1. ZnGeSiO5 [P21], Co on Zn's site: ML-DD-RSH-CAM (remark: further charges may be stable) (+/0) defect level above the top of the valence band 2.89 eV
2. Li₂₄GaTe₁₁AuS₃ [Cc, No. 9], Ga-on-Te antisite defect (Ga_{Te}): ML-r²SCAN with HSE06 band edges (remark: further charges may be stable) (+/0) defect level above the top of the valence band 1.17 eV